Machine-learning estimates, not calculations

Task: estimate the ML-estimated HSE06 result for a complex of N replacing an O atom and Sn at a Hf site in monoclinic HfO2 (remark: shallow levels aren't counted).
Answer: ε(+2/-1) referenced to the valence band edge 1.74 eV